compound & theory & remark & density [g/cm³] \\
\hline
amorphous Te-Se-Ge (27 at.% Se and 25 at.% Ge, balance Te) & ML-r2SCAN+rVV10 & a learned potential made the glass & 5.0 \\